Calculated results with some random noise added

Compound  Space group  Case  Theory  Remark  Binding energy (positive if they attract) (Ta_Hf(-2) + Y_Hf(-1) → Ta_Hf–Y_Hf(-3)) [eV]
HfO2  Pca21  Ta_Hf-Y_Hf pair  approximate HSE06  some electrons of Ta_Hf–Y_Hf(-3) may be the host's own  -0.04